Surrogate-model predictions

Task: estimate the estimated r²SCAN+rVV10 result for a TiB2 (0001)/SrZn2P2 (0001) stack (remark: this method failed a lab check: work of separation).
Answer: work of interfacial separation 3 J m-2

Q: What does estimated r²SCAN+rVV10 give for a Mn2Au (001)/ThN (111) stack?
A: The work of interfacial separation is 3 J m-2.

Task: estimate the estimated r²SCAN+rVV10 result for Sc (0001) on top of In2O3 (01−12) (corundum structure) (remark: this method failed a lab check: a work of adhesion's change between two substrates).
Answer: work of separation (WoS) 5.6 J m-2

Q: What does estimated r²SCAN+rVV10 give for a TiAl3 (101)/Na2HgO2 (110) stack (remark: this method failed a lab check: work of separation)?
A: The work of interfacial separation is 3.2 J m-2.